Machine-learning estimates, not calculations

{"formula": "sodium(111)/boron subphosphide (0001) junction", "xc": "ML-predicted r2SCAN+rVV10", "remark": "this method failed a lab check: work of separation", "work of separation [J/m²]": 1.5}
{"formula": "P63/mmc Zn(0001) on Fm-3m Fe3Al(100)", "xc": "ML-predicted r2SCAN+rVV10", "work of separation [J/m²]": 3.08}
{"formula": "hexagonal cobalt(10-11)/CoSn(0001) junction", "xc": "ML-predicted r2SCAN+rVV10", "work of separation [J/m²]": 4.19}
{"formula": "silver subfluoride (01-11)/ThRh₃(110) junction", "xc": "ML-predicted r2SCAN+rVV10", "work of separation [J/m²]": 2.36}
{"formula": "Hf₂Ge(211)/trivanadium silicide (100) junction", "xc": "ML-predicted r2SCAN+rVV10", "work of separation [J/m²]": 3.89}
{"formula": "PtTe(0001)/tantalum diarsenide (10-1) junction", "xc": "ML-predicted r2SCAN+rVV10", "work of separation [J/m²]": 0.54}
{"formula": "cesium oxide (10-14)/manganese dioxide (100) junction", "xc": "ML-predicted r2SCAN+rVV10", "work of separation [J/m²]": 0.93}
{"formula": "tellurium(10-10)/calcium orthostannate (010) junction", "xc": "ML-predicted r2SCAN+rVV10", "work of separation [J/m²]": 0.82}
{"formula": "LaNi₂(100)/AlGaN₂(010) [wurtzite (10-10)] junction", "xc": "ML-predicted r2SCAN+rVV10", "remark": "this method failed a lab check: work of separation", "work of separation [J/m²]": 2.64}
{"formula": "interface between gold(111) and bismuth oxychloride (001)", "xc": "ML-predicted r2SCAN+rVV10", "remark": "this method failed a lab check: a work of adhesion's change between two substrates", "work of separation [J/m²]": 0.42}
{"formula": "magnesium(10-10)/gadolinium vanadate (110) junction", "xc": "ML-predicted r2SCAN+rVV10", "remark": "this method failed a lab check: work of separation", "work of separation [J/m²]": 1.16}
{"formula": "Nb₅Se₄(100)/technetium(0001) junction", "xc": "ML-predicted r2SCAN+rVV10", "work of separation [J/m²]": 1.69}
{"formula": "YPt₃(110)/rubidium fluoride (100) junction", "xc": "ML-predicted r2SCAN+rVV10", "remark": "this method failed a lab check: work of separation", "work of separation [J/m²]": 0.94}
{"formula": "P42/mnm V8N(110) on Cmcm NiB(110)", "xc": "ML-predicted r2SCAN+rVV10", "work of separation [J/m²]": 6.09}
{"formula": "Pm-3n V3Sb(100) on I4/m Ti5Se4(110)", "xc": "ML-predicted r2SCAN+rVV10", "work of separation [J/m²]": 1.77}
{"formula": "LuIr₂(110)/iridium oxide (110) junction", "xc": "ML-predicted r2SCAN+rVV10", "work of separation [J/m²]": 3.45}
{"formula": "barium orthoplumbate (001)/potassium chloride (100) junction", "xc": "ML-predicted r2SCAN+rVV10", "work of separation [J/m²]": 0.77}
{"formula": "Sb(0001) on HfC(001) (rock salt structure)", "xc": "ML-predicted r2SCAN+rVV10", "remark": "this method has passed no lab check, and failed one on pairs that react", "work of separation [J/m²]": 0.79}
{"formula": "nickel nitride (0001)/vanadium diboride (10-11) junction", "xc": "ML-predicted r2SCAN+rVV10", "work of separation [J/m²]": 4.21}
{"formula": "Fd-3m PrMg2(111) on P-3m1 SrMg2Bi2(0001)", "xc": "ML-predicted r2SCAN+rVV10", "remark": "this method failed a lab check: work of separation", "work of separation [J/m²]": 1.3}
{"formula": "hexagonal silicon nitride (0001)/xenon(111) junction", "xc": "ML-predicted r2SCAN+rVV10", "work of separation [J/m²]": 0.27}
{"formula": "Im-3m Fe(110) on Pnma Co2Si(100)", "xc": "ML-predicted r2SCAN+rVV10", "work of separation [J/m²]": 4.58}
{"formula": "copper zinc germanium selenide (001)/lanthanum scandate (001) junction", "xc": "ML-predicted r2SCAN+rVV10", "work of separation [J/m²]": 0.78}
{"formula": "TbHg(110)/Ta₅B₆(010) junction", "xc": "ML-predicted r2SCAN+rVV10", "work of separation [J/m²]": 3.23}